YCr2Se4 (space group I41/amd), neutral chromium monovacancy, Cr-rich conditions by ML-r2SCAN meta-GGA => formation enthalpy 0.9 eV
CuAlSi2As4 (space group Pc), neutral silicon monovacancy, Si-rich conditions by ML-r2SCAN meta-GGA => formation enthalpy 2.3 eV
Sr2Al2TaNbO10 (space group P2/c), neutral O vacancy, O-rich by ML-r2SCAN meta-GGA => formation enthalpy 6.2 eV
Ba2CdZnO2Se2 (space group P3m1), neutral cadmium monovacancy, Cd-rich conditions by ML-r2SCAN meta-GGA => formation enthalpy 3.4 eV
InMo3O6 (space group P6322), neutral oxygen monovacancy, O-rich conditions by ML-r2SCAN meta-GGA => formation enthalpy 4.4 eV
Ca2C (space group P4/mmm), neutral carbon monovacancy, C-rich conditions by ML-r2SCAN meta-GGA => formation enthalpy 1.3 eV
Sr2CoPtO6 (space group I4/m), neutral oxygen monovacancy, O-rich conditions by ML-r2SCAN meta-GGA => formation enthalpy 1.6 eV
BaPd3Si (space group Imma), neutral palladium monovacancy, Pd-rich conditions by ML-r2SCAN meta-GGA => formation enthalpy 1.4 eV